Rough figures, taken from calculations and perturbed at random

Task: estimate the approximate HSE06 result for Al occupying one Zn site with a vacancy left by a missing S atom as its nearest neighbour in zinc-blende ZnS.
Answer: binding energy of the complex formed via Al_Zn(+1) + v_S(+2) → Al_Zn–v_S(+3) -1.77 eV

Q: What does approximate HSE06 give for the V_Te-V_Te complex in zinc-blende ZnTe (remark: v_Te–v_Te can rearrange into a lower defect; v_Te can rearrange into a lower defect)?
A: The complex binding energy with E_F at the conduction band's bottom is 0.63 eV.